Machine-learning estimates, not calculations

Formula & System & Functional & Remark & Transition level ε(−/2−) measured down from the CBM [eV] \\
\hline
zinc-blende SiGe & complex of a substitutional Au impurity at the Si site and Ni in an interstitial position, ordered alloy & ML-estimated HSE06 & shallow levels aren't counted & 0.11 \\